Estimates, from a fitted model

Columns: ML-estimated hardness [HV]; ML-estimated enthalpy of formation ΔH_f [eV/at.]; ML-estimated volume per atom [Å³/atom]; ML-estimated bulk modulus [gigapascals]
P-1 Sr₁₆Nb₅As₁₉ 340 -1.08 29.2 44
C₅Pd₄ 900 0.27 12.14 130
Fd-3m K₂Sm 28 0.11 60.0 6.6
VGe 732 -0.34 14.52 150
HfZrMoC₃ 2200 -0.78 11.83 260
Ta0.21NiBi1.79 270 -0.09 22.7 61
Sc₀.₉₁Yb₀.₀₉BO₃ 800 -3.36 10.36 170
NaCr₁.₉As₀.₁O₄ 800 -2.27 10.81 120
Ce₂SnSe₅ 280 -1.57 25.7 64
Tl₂Se₃ (dithallium triselenide) 61 -0.23 28.1 22
I4/mmm SrNb₂ 220 0.16 24.2 70
Re₀.₀₄Ta₀.₉₆ 240 -0.04 17.95 210
HfNbTiCrZr 440 -0.08 18.62 120
ScC₀.₈B₀.₂Rh₃ 572 -0.62 13.24 230
Ti₂Al₀.₄₉Sn₀.₅₁C 420 -0.78 14.29 150
Pnma ZnSmNaS₃ 240 -1.68 22.5 44
RbIr₁₀ 500 0.03 16.03 230
NCl₄ 52 0.05 24.9 7.8
Cr3Ge4 490 -0.09 14.32 100
Sm₂MgSi₂ 611 -0.74 22.6 77
CdGa 80 -0.01 20.0 55
PbCoNiPt 250 -0.03 14.91 140
Ti0.96Ta0.04C 3100 -0.98 10.60 250
Ta₀.₉Mo₀.₁ 310 -0.05 17.87 200
Ti2.63Ni2Sn0.37 900 -0.43 14.46 150
La₆YNbCu₄O₁₇ 759 -2.91 13.01 130
Ni₃Nd₀.₁Pr₀.₉ 535 -0.29 15.26 120
La2Al2Si 500 -0.66 25.2 69
Ta₀.₀₁Ti₀.₁₂Nb₁.₉₃Fe₀.₀₇Pb₀.₈₈Se₆ 200 -0.75 23.9 44
Zn₀.₉₈Bi₀.₀₂O 460 -1.78 12.11 140
Co₂O₃ (dicobalt trioxide) 1700 -1.27 8.95 240
Ca2GeSe4 230 -1.41 27.6 38